# Estimates from a network trained on simulations (not first-principles results)

- P63/mmc WSe2(0001) on P-4m2 Ga2AsP(001) [zincblende (100)]: ML-r2SCAN+rVV10 with HSE06 band edges VBM of WSe$_{2}$ relative to Ga$_{2}$AsP -0.55 eV
- ZnSiN$_{2}$(010) [Pna2$_{1}$]/Li$_{2}$O(111) [Fm$\bar{3}$m] heterointerface: ML-r2SCAN+rVV10 with HSE06 band edges VBM of ZnSiN$_{2}$ relative to Li$_{2}$O 0.87 eV
- AgInO$_{2}$(11$\bar{2}$0) [R$\bar{3}$m]/ZrO$_{2}$(101) [P4$_{2}$/nmc] heterointerface: ML-r2SCAN+rVV10 with HSE06 band edges VBM of AgInO$_{2}$ relative to ZrO$_{2}$ 1.61 eV
- GaN(10$\bar{1}$0) [P6$_{3}$mc]/GeSb$_{2}$Te$_{4}$(0001) [R$\bar{3}$m] heterointerface: ML-r2SCAN+rVV10 with HSE06 band edges VBM of GaN relative to GeSb$_{2}$Te$_{4}$ -1.38 eV
- Sr$_{3}$Ti$_{2}$O$_{7}$(001) [I4/mmm]/InSe(0001) [P6$_{3}$/mmc] heterointerface: ML-r2SCAN+rVV10 with HSE06 band edges VBM of Sr$_{3}$Ti$_{2}$O$_{7}$ relative to InSe 0.51 eV
- BaTiO$_{3}$(11$\bar{2}$0) [R3m]/GaN(10$\bar{1}$0) [P6$_{3}$mc] heterointerface: ML-r2SCAN+rVV10 with HSE06 band edges VBM of BaTiO$_{3}$ relative to GaN -2.02 eV
- Hf$_{2}$N$_{2}$S(0001) [P$\bar{3}$m1]/La$_{2}$O$_{3}$(01$\bar{1}$1) [P$\bar{3}$m1] heterointerface, coincidence cell 2: ML-r2SCAN+rVV10 with HSE06 band edges VBM of Hf$_{2}$N$_{2}$S relative to La$_{2}$O$_{3}$ 1.79 eV
- BAs(110) [F$\bar{4}$3m]/ZnSnSb$_{2}$(110) [I$\bar{4}$2d] heterointerface: ML-r2SCAN+rVV10 with HSE06 band edges VBM of BAs relative to ZnSnSb$_{2}$ -0.28 eV
- HfSiO$_{4}$(101) [I4$_{1}$/amd]/Rb$_{2}$O(100) [Fm$\bar{3}$m] heterointerface: ML-r2SCAN+rVV10 with HSE06 band edges VBM of HfSiO$_{4}$ relative to Rb$_{2}$O -1.57 eV
- La$_{2}$O$_{3}$(110) [Ia$\bar{3}$]/Cu$_{2}$SiSe$_{3}$(010) [Cc] heterointerface: ML-r2SCAN+rVV10 with HSE06 band edges VBM of La$_{2}$O$_{3}$ relative to Cu$_{2}$SiSe$_{3}$ -2.57 eV
- CaPtO$_{3}$(010) [Cmcm]/GaAs(111)A [F$\bar{4}$3m] heterointerface, coincidence cell 3: ML-r2SCAN+rVV10 with HSE06 band edges VBM of CaPtO$_{3}$ relative to GaAs -1.39 eV
- Cu$_{3}$TaSe$_{4}$(110) [P$\bar{4}$3m]/AlP(110) [F$\bar{4}$3m] heterointerface: ML-r2SCAN+rVV10 with HSE06 band edges VBM of Cu$_{3}$TaSe$_{4}$ relative to AlP 0.51 eV
- Cc Cu2GeSe3(010) on P-4m2 InGaP2(100) [zincblende (110)]: ML-r2SCAN+rVV10 with HSE06 band edges VBM of Cu$_{2}$GeSe$_{3}$ relative to InGaP$_{2}$ 0.54 eV
- GaS(0001) [P6$_{3}$/mmc]/ZrO$_{2}$(100) [P4$_{2}$/nmc] heterointerface: ML-r2SCAN+rVV10 with HSE06 band edges VBM of GaS relative to ZrO$_{2}$ 0.71 eV
- Cu$_{2}$S(101) [P4$_{3}$2$_{1}$2]/ZnS(110) [F$\bar{4}$3m] heterointerface: ML-r2SCAN+rVV10 with HSE06 band edges VBM of Cu$_{2}$S relative to ZnS 0.98 eV
- SnS$_{2}$(0001) [P$\bar{3}$m1]/Cu$_{2}$CdSiTe$_{4}$(001) [I$\bar{4}$2m] heterointerface: ML-r2SCAN+rVV10 with HSE06 band edges VBM of SnS$_{2}$ relative to Cu$_{2}$CdSiTe$_{4}$ -1.87 eV
- LaCuO$_{2}$(01$\bar{1}$2) [R$\bar{3}$m]/BaAl$_{2}$O$_{4}$(0001) [P6$_{3}$22] heterointerface: ML-r2SCAN+rVV10 with HSE06 band edges VBM of LaCuO$_{2}$ relative to BaAl$_{2}$O$_{4}$ 1.82 eV
- Te$_{2}$SO$_{7}$(010) [Pmn2$_{1}$]/AgInTe$_{2}$(110) [I$\bar{4}$2d] heterointerface: ML-r2SCAN+rVV10 with HSE06 band edges VBM of Te$_{2}$SO$_{7}$ relative to AgInTe$_{2}$ -4.24 eV
- BaSnO$_{3}$(110) [Pm$\bar{3}$m]/AlGaN$_{2}$(100) [Pmc2$_{1}$] [wurtzite (11-20)] heterointerface: ML-r2SCAN+rVV10 with HSE06 band edges VBM of BaSnO$_{3}$ relative to AlGaN$_{2}$ -1.48 eV
- CuPN$_{2}$(110) [I$\bar{4}$2d]/SrBi$_{2}$O$_{4}$(100) [C2/m] heterointerface: ML-r2SCAN+rVV10 with HSE06 band edges VBM of CuPN$_{2}$ relative to SrBi$_{2}$O$_{4}$ 1.24 eV
- AlN(10$\bar{1}$0) [P6$_{3}$mc]/Nd$_{2}$O$_{2}$Te(103) [I4/mmm] heterointerface: ML-r2SCAN+rVV10 with HSE06 band edges (remark: 4f levels left out) VBM of AlN relative to Nd$_{2}$O$_{2}$Te -1.92 eV
- SnS$_{2}$(0001) [P$\bar{3}$m1]/AlInN$_{2}$(010) [Pmc2$_{1}$] [wurtzite (10-10)] heterointerface: ML-r2SCAN+rVV10 with HSE06 band edges VBM of SnS$_{2}$ relative to AlInN$_{2}$ -1.04 eV
- F-43m AlP(111)A on Imma Zn2SnO4(001) [spinel (100)]: ML-r2SCAN+rVV10 with HSE06 band edges VBM of AlP relative to Zn$_{2}$SnO$_{4}$ 1.82 eV
- Fm-3m PbS(111) on Cmc21 Cs2Se3(110): ML-r2SCAN+rVV10 with HSE06 band edges VBM of PbS relative to Cs$_{2}$Se$_{3}$ 0.73 eV
- Mg$_{4}$Nb$_{2}$O$_{9}$(0001) [P$\bar{3}$c1]/Cs$_{2}$ZrCl$_{6}$(111) [Fm$\bar{3}$m] heterointerface: ML-r2SCAN+rVV10 with HSE06 band edges VBM of Mg$_{4}$Nb$_{2}$O$_{9}$ relative to Cs$_{2}$ZrCl$_{6}$ 1.52 eV
- NaNO$_{3}$(0001) [R$\bar{3}$c]/Li$_{3}$Sb(100) [Fm$\bar{3}$m] heterointerface: ML-r2SCAN+rVV10 with HSE06 band edges VBM of NaNO$_{3}$ relative to Li$_{3}$Sb -4.92 eV
- P-4m2 Ga2AsP(100) [zincblende (110)] on R-3m Ba2NF(10-14), fit 2: ML-r2SCAN+rVV10 with HSE06 band edges VBM of Ga$_{2}$AsP relative to Ba$_{2}$NF 0.18 eV
- GaAs(111)B [F$\bar{4}$3m]/Li$_{2}$O(111) [Fm$\bar{3}$m] heterointerface: ML-r2SCAN+rVV10 with HSE06 band edges VBM of GaAs relative to Li$_{2}$O 2.21 eV
- C(110) [Fd$\bar{3}$m]/OsSb$_{2}$(101) [Pnnm] heterointerface: ML-r2SCAN+rVV10 with HSE06 band edges VBM of C relative to OsSb$_{2}$ -0.67 eV
- Fm-3m CaF2(110) on Ia-3d Y3Al5O12(110): ML-r2SCAN+rVV10 with HSE06 band edges VBM of CaF$_{2}$ relative to Y$_{3}$Al$_{5}$O$_{12}$ -2.67 eV
- Pmc21 AlInN2(100) [wurtzite (11-20)] on C2/m Ga2O3(100): ML-r2SCAN+rVV10 with HSE06 band edges VBM of AlInN$_{2}$ relative to Ga$_{2}$O$_{3}$ 2.02 eV
- MnS(100) [Fm$\bar{3}$m]/AlAsO$_{4}$(10$\bar{1}$2) [P3$_{1}$21] heterointerface, coincidence cell 4: ML-r2SCAN+rVV10 with HSE06 band edges VBM of MnS relative to AlAsO$_{4}$ 3.43 eV